All results below come from a machine-learned surrogate that estimates what the named method would give; none is a calculation or measurement. Some random noise has been added.

ML-predicted r2SCAN+rVV10 relaxed work of separation (impurity left on the energetically preferred surface) for an interface holding 11.6 atoms/nm² of F between Al(111) and rutile-type SnO2(110) (remark: this method failed a lab check: a work of adhesion's change between two substrates): about 2.0 J/m2.
The ML-predicted r2SCAN data give the interfacial work of separation for a layer of Sb(0001) on a substrate of K2NiF4-type Sr2TiO4(001) with F at a dose of 5.8e14 cm^-2 sandwiched between them (remark: not checked against measurements) as 0.7 J/m2.
With ML-predicted r2SCAN+rVV10, the relaxed interfacial work of separation for orthorhombic perovskite-type LaInO3(100) coated with V(110), with an amount of H equivalent to 0.81 ML at the boundary (remark: this method failed a lab check: a work of adhesion's change between two substrates) is 1.6 J/m².
With exchange and correlation described by ML-predicted r2SCAN+rVV10, the film-substrate work of separation (including relaxation, with the impurity remaining on the surface where it is more stable) for the Cr(110)/TaN(001) (rock salt structure) interface after the addition of an amount of N equivalent to 0.50 ML (remark: this method has passed no lab check, and failed one on pairs that react) is 3.1 J/m2.
The value we adopt for the ML-predicted r2SCAN interfacial work of separation (both surfaces relaxed, impurity retained by the one that binds it more strongly) of a layer of W(110) on a substrate of rock salt-type TaN(110) with P at 3.7 atoms per nm² sandwiched between them (remark: not checked against measurements) is 2.5 J/m2.
In the case of In(101) deposited over F at 3.7 atoms per nm² on VSi-ended A15-type V3Si(001) (remark: not checked against measurements), the relaxed work of separation (cost per unit area of detaching the film, with the impurity on the more favourable face) from ML-predicted r2SCAN is 1.2 J/m².
Our ML-predicted r2SCAN+rVV10 estimate of the relaxed separation work for an interface holding N at a coverage of 0.80 ML between Ni(001) and Ta-ended TaN(0001) (ε-TaN structure) (remark: this method has passed no lab check, and failed one on pairs that react) is about 2.2 J/m².
With the ML-predicted r2SCAN+rVV10 functional, the interfacial work of separation for In(101) bonded to Nb-ended 211 MAX-type Nb2AlC(0001) with Cr at a coverage of 1.25 ML in between (remark: this method has passed no lab check, and failed one on pairs that react) works out to about 3.08 J/m2.
Entry for the Nb(110)/Ta2C(0001) (anti-CdI2 structure) boundary decorated with F at an areal density of 3.0 nm^-2 (remark: not checked against measurements): ML-predicted r2SCAN work of separation = about 3.4 J/m2.
System: Pd(111) on rutile-type SnO2(110) with 3.1 atoms/nm² of Cr between them (remark: this method failed a lab check: a work of adhesion's change between two substrates); functional: ML-predicted r2SCAN+rVV10; separation energy per unit area (after relaxation, impurity kept on the side that minimizes the energy): about 2.06 J/m2.
The value we adopt for the ML-predicted r2SCAN+rVV10 separation energy per unit area (after relaxation, impurity kept on the side that minimizes the energy) of Al(001) in contact with Mo2C(110) (ζ-Fe2N structure) across an interface containing 6.7 atoms/nm² of O (remark: this method has passed no lab check, and failed one on pairs that react) is 3.0 J/m2.
For the work of adhesion (energy per area to part the interface into relaxed surfaces, leaving the impurity where the energy is lower) of a layer of In(101) on a substrate of Ti-ended Mn5Si3-type Ti5Si3(0001) with B impurities at 8.4e14 cm⁻² sandwiched between them (remark: this method has passed no lab check, and failed one on pairs that react), ML-predicted r2SCAN+rVV10 yields 1.99 J/m2.
